Estimated by a model fitted to DFT

compound, method, remark, work of separation [J/m²]
Ir(111)–scheelite-type SrMoO4(001) interface, surrogate r²SCAN+rVV10, this method failed a lab check: a work of adhesion's change between two substrates, 0.8
P4/mmm MnPd(101) on P-6m2 WC(10-10), surrogate r²SCAN+rVV10, -, 3.2
P6_3/mmc Zr3Al3C5(0001) grown on P-3m1 Ag2BaS2(0001), surrogate r²SCAN+rVV10, this method failed a lab check: work of separation, 1.3
P4/nmm LaCuOSe(101) on P63mc ZnO(10-10), surrogate r²SCAN+rVV10, -, 1.1
C2/m TaAs2(10-1) grown on R-3c Ti2O3(11-20), surrogate r²SCAN+rVV10, -, 1.1
P6_3/mmc Co(0001) grown on Cmcm Ca3VN3(001), surrogate r²SCAN+rVV10, this method failed a lab check: work of separation, 1.9
Pb(001) on Ga-ended Ti2GaC(0001) (211 MAX structure), surrogate r²SCAN+rVV10, "this method has passed no lab check, and failed one on pairs that react", 1.2
R-3m GaGeTe(0001) grown on Ibam Ba2ZnSb2(110), surrogate r²SCAN+rVV10, -, 0.3
Cmmm Ta5B6(010) grown on Cmcm BaPd(010), surrogate r²SCAN+rVV10, -, 1.9
Fm-3m Ir(111) grown on P2_1/m ZrSe3(001), surrogate r²SCAN+rVV10, this method failed a lab check: work of separation, 1.5
Fm-3m NiSi2(111) on Im-3m W(100), surrogate r²SCAN+rVV10, -, 4.9
Al(001) on YPO4(100) (zircon structure), surrogate r²SCAN+rVV10, this method failed a lab check: a work of adhesion's change between two substrates, 0.8
C2/c Ta6S(001) grown on I4/mcm Mo5Si3(101), surrogate r²SCAN+rVV10, -, 4.9
I4/mcm W2B(101) grown on P2_1/c Pt5Se4(001), surrogate r²SCAN+rVV10, -, 2.8
Fm-3m TiN(100) grown on I4/m Ba2CaWO6(110), surrogate r²SCAN+rVV10, this method failed a lab check: work of separation, 2.2
R32 Ni3Se2(10-11) on Fm-3m LaSe(100), surrogate r²SCAN+rVV10, -, 1.7
Mg(0001)–wurtzite-type AlN(10−10) interface, surrogate r²SCAN+rVV10, this method failed its lab check, 1.5
Pm-3m RuAl(110) grown on R-3m KLaO2(10-14), surrogate r²SCAN+rVV10, this method failed a lab check: work of separation, 0.8
Cmcm ScGe(010) grown on P2_1/m HfTe3(001), surrogate r²SCAN+rVV10, -, 1.3
P6_3/mmc Pr(0001) grown on Fm-3m TiN(100), surrogate r²SCAN+rVV10, -, 1.8
F-43m ZnS(100) grown on P-4m2 Si3Ge(112) [diamond structure (110)], surrogate r²SCAN+rVV10, -, 1.7
Tl(0001)–C40-type NbSi2(0001) interface, surrogate r²SCAN+rVV10, "this method has passed no lab check, and failed one on pairs that react", 1.5
Cmcm ZrGe2(010) grown on P4/mmm MnIr(110), surrogate r²SCAN+rVV10, -, 4.5
Fm-3m Co2MnSi(111) on P63/mmc Ti2GaC(0001), surrogate r²SCAN+rVV10, -, 4.7
Fm-3m Mg2Sn(110) grown on R-3m NaHF2(01-12), surrogate r²SCAN+rVV10, -, 0.7
Pm-3m PbTiO3(100) grown on I4/mmm BaO2(001), surrogate r²SCAN+rVV10, -, 1.4
Im-3m Mo(110) grown on Pc Ag2ZnSiO4(010), surrogate r²SCAN+rVV10, this method failed a lab check: work of separation, 2.4
C2/m Ga2O3(100) grown on I4/mmm Ba2PbO4(001), surrogate r²SCAN+rVV10, -, 0.8
Fm-3m BaS(100) on R-3m NaRhO2(10-14), surrogate r²SCAN+rVV10, -, 0.8
P4/nmm InBi(001) on P-3m1 Pd3P2S8(0001), surrogate r²SCAN+rVV10, this method failed a lab check: work of separation, 0.2
P-3m1 AgScSe2(10-12) grown on R-3m KLaO2(0001), surrogate r²SCAN+rVV10, -, 0.3
I4/mmm TiAl3(001) grown on Pm-3n V3Sb(100), surrogate r²SCAN+rVV10, -, 3.3